Machine-learning estimates, not calculations

{"formula": "Li3As (10-11) with a Pd7Se4 (010) overlayer", "xc": "estimated r2SCAN+rVV10", "remark": "this method failed a lab check: work of separation", "W_sep [J m⁻²]": 1.81}
{"formula": "SmRh (111) with a Ni3Si (110) overlayer", "xc": "estimated r2SCAN+rVV10", "W_sep [J m⁻²]": 3.71}
{"formula": "P4/mbm Nb3B2(110) on I4/mmm Ca4P2O(001)", "xc": "estimated r2SCAN+rVV10", "remark": "this method failed a lab check: work of separation", "W_sep [J m⁻²]": 1.7}
{"formula": "TiSi2 (010) (Cmcm) with a Zr5Si3 (10-10) overlayer", "xc": "estimated r2SCAN+rVV10", "W_sep [J m⁻²]": 3.95}
{"formula": "SrH2 (100) with a Ti5Te4 (110) overlayer", "xc": "estimated r2SCAN+rVV10", "remark": "this method failed a lab check: work of separation", "W_sep [J m⁻²]": 0.97}
{"formula": "HoMg (100) with a WP2 (010) overlayer", "xc": "estimated r2SCAN+rVV10", "W_sep [J m⁻²]": 3.52}
{"formula": "Si (111) with a PdCu3 (110) overlayer", "xc": "estimated r2SCAN+rVV10", "remark": "this method failed a lab check: work of separation", "W_sep [J m⁻²]": 3.18}
{"formula": "GaAs (111)B with an AlB2-type YSi2 (11-20) overlayer", "xc": "estimated r2SCAN+rVV10", "remark": "this method failed a lab check: work of separation", "W_sep [J m⁻²]": 1.44}